Rough figures, taken from calculations and perturbed at random.

The approximate HSE06 hybrid DFT functional places the pairing energy (neutral defects, energy cost of separating the pair) for a pair made of a B substitutional on Si and the H interstitial (B(Si)–H(i)) in alpha-quartz SiO2 at 6.18 eV.
Density functional theory with approximate r2SCAN meta-GGA puts the relative energy of the interface interstitial (main interface site as zero) for Cu as an interstitial at the interface of AlN on GaN(0001) (2.85×10¹⁴ per cm²) at 0.03 eV.
The ΔE_seg (GaAs bulk → interface) for Sb in place of As at the interface of AlAs on GaAs(001) (1.56×10¹⁴ per cm²), according to approximate HSE06 hybrid DFT, is about 0.02 eV.
With approximate HSE06 hybrid DFT, the metastable transition level ε(+/0) measured down from the CBM for an oxygen divacancy (V(O)–V(O)) in alpha-SnO (P4/nmm, no. 129) is 0.4 eV.
[approximate HSE06 + spin-orbit coupling] The VBO (Si0.3125Ge0.6875 − Ge) for the interface of SiGe (Ge fraction 0.6875) with Ge on a (001) Si substrate is about -0.20 eV.
